Surrogate-model predictions

{"formula": "P212121 BeO2H2(011) on P4/nmm CaHBr(001)", "xc": "estimated r²SCAN+rVV10", "work of separation W_sep [J/m2]": 0.24}
{"formula": "Fm-3m lanthanum monosulfide (100) on top of R-3m thallium antimony telluride (10-14)", "xc": "estimated r²SCAN+rVV10", "remark": "this method failed a lab check: work of separation", "work of separation W_sep [J/m2]": 1.43}
{"formula": "Pn-3m cuprous oxide (111) on top of P-3m1 calcium magnesium nitride (0001)", "xc": "estimated r²SCAN+rVV10", "work of separation W_sep [J/m2]": 1.58}
{"formula": "Fd-3m CoCr2O4(100) on C2/m Al2O3(100)", "xc": "estimated r²SCAN+rVV10", "work of separation W_sep [J/m2]": 1.01}